Estimated by a model fitted to DFT

Task: estimate the ML-estimated HSE06 result for the first-neighbour pair formed by the Li interstitial and Al at a site normally held by Y in bixbyite Y2O3.
Answer: binding energy of the neutral pair 0.87 eV

Q: What does ML-DFT-HSE06 give for a defect pair of the vanadium interstitial and a S dopant on a F site in calcium difluoride (CaF<sub>2</sub>) (space group Fm-3m) (remark: shallow levels aren't counted)?
A: The (0/1-) level relative to the valence band maximum is 8.08 eV.

Q: What does ML-estimated r2SCAN give for As hopping via vacancies in SiC (space group P63mc) (4H, on Si's site, paired with a vacancy of Si, charge -1)?
A: The rate-limiting migration barrier is 4.01 eV.

Q: What does estimated HSE06 give for nitrogen replacing a sulfur atom beside a magnesium atom occupying a tungsten site in 2H-WS2 (space group P63/mmc) (remark: shallow levels aren't counted)?
A: The -2/-3 level relative to the VBM is 1.22 eV.